Formula	Space group	Method	Bulk modulus [GPa]
LiNiP2O6	P21/c	ML-r2SCAN+U	81